crystal	symmetry	functional	remark	result
ZrN (100)–single-layer HfS2 interface	-	ML-r2SCAN+rVV10 with HSE06 band edges	this method failed a lab check	electron barrier 0.22 eV
monoclinic NaHoNiWO6	P2_1	ML-r2SCAN meta-GGA	-	electronic permittivity 4.63